{"compound": "TiC (100)–single-layer antimonene interface", "method": "ML-r2SCAN+rVV10 with HSE06 band edges", "remark": "this method failed a lab check", "n-type Schottky barrier [eV]": 0.9}
{"compound": "CdAu2SnS4", "space_group": "Pmma", "method": "ML-r2SCAN+rVV10", "incompressibility [GPa]": 48}
{"compound": "CaZn₂P₂", "space_group": "P3̄m1, #164", "system": "300 K", "method": "ML-DFT-r2SCAN", "isotopically pure lattice thermal conductivity [W/mK]": 7}
{"compound": "amorphous Si17Te36Se47", "method": "ML-r2SCAN+rVV10", "remark": "a learned potential made the glass", "formation energy E_f [eV/atom]": -0.2}
{"compound": "YAg7W3O15", "space_group": "P2221", "method": "ML-DFT-r2SCAN", "conduction-band effective mass [m0]": 2.5}
{"compound": "YPtMg₄", "space_group": "Cmcm, #63", "method": "ML-DFT-r2SCAN", "modulus of elasticity in shear [GPa]": 25}
{"compound": "Ag2TiTe3", "space_group": "Cc", "system": "(010) surface", "method": "ML-DFT-r2SCAN", "surface energy [J m⁻²]": 0.3}
{"compound": "Zn₈CuSi₃₂Ni₆Pt", "space_group": "P4, #75", "method": "ML-r2SCAN, quasi-harmonic to first order", "r2SCAN-calculated average linear thermal expansivity at room temperature [ppm/°C]": 9}
{"compound": "amorphous Ba0.8Ta0.2O1.11N0.12 on 4H-SiC", "method": "ML-r2SCAN with hybrid band edges", "remark": "a learned potential made the glass; this method failed a lab check", "conduction-edge offset (barrier for electrons) [eV]": -0.2}
{"compound": "Sr₂Pd₃Ga₉", "space_group": "C2/c, #15", "method": "ML-DFT-r2SCAN", "modulus of elasticity in shear [GPa]": 52}
{"compound": "HfNi3W2O9", "space_group": "I-42d", "method": "ML-r2SCAN+U", "m_h [m0]": 7}
{"compound": "Nb3W5InS", "space_group": "P4mm", "method": "ML-DFT-r2SCAN", "ω_p [eV]": 3.6}